Machine-learning estimates for real and hypothetical materials.

crystal & space group & theory & unscreened intraband plasma energy [eV] \\
\hline
Pd$_{3}$Ti$_{3}$ScO$_{6}$ & R3m, no. 160 & ML-r2SCAN & 3.19 \\
VZrLaSr$_{12}$Ba & P2$_{1}$/c, no. 14 & ML-r2SCAN & 1.34 \\
PdCoW$_{2}$ & P4/mmm, no. 123 & ML-r2SCAN & 5.07 \\
GaAlAu$_{2}$Cu & P2$_{1}$/m, no. 11 & ML-r2SCAN & 5.77 \\